## La2BiF11 (#72), (101) surface plane, from the bulk band edges
ML-r2SCAN results
valence band maximum below the vacuum level: 9.46 eV